ML estimates for materials that may not exist.

We ran ML-r²SCAN+rVV10 on In$_{2}$Ge$_{2}$O$_{7}$ (010) (C2/m) on a GdNbO$_{4}$ (010) (C2/c) substrate (remark: this method failed a lab check) and found that its work of separation is 1.41 J/m².
We ran ML-r2SCAN on amorphous Si56Hf37B7 (remark: a learned potential made the glass; the modulus is about 15% above a fully relaxed glass's) and found that its Young's modulus is 140 GPa.
When C-terminated tungsten carbide-type MoC (0001) with a Nb (110) overlayer is calculated with ML-r²SCAN+rVV10 (remark: this method failed a lab check), the work of separation is 6.59 J/m².
We ran ML-HSE06 with spin–orbit coupling on the Al$_{0.1875}$Ga$_{0.8125}$As$_{0.4375}$P$_{0.5625}$/InP heterojunction on GaP(001) (remark: this method failed a lab check) and found that its hole barrier from the first layer into the second is -0.16 eV.
When the WIr$_{3}$/AlAs (110) contact is calculated with ML-r2SCAN, the interface energy is 1.28 J/m².
We ran ML-r²SCAN+rVV10 on Zr$_{5}$Te$_{8}$(20$\bar{1}$) surface in #12 and found that its work function is 4.02 eV.
When Na$_{2}$Ca$_{8}$Mo$_{5}$O$_{22}$ in #31 is calculated with ML-r²SCAN+U, the mean electron effective mass is 5.4 electron masses.
When amorphous Al65Y17Si15Ti3 oxide is calculated with ML-r2SCAN (remark: a learned potential made the glass), the static dielectric constant is 9.7.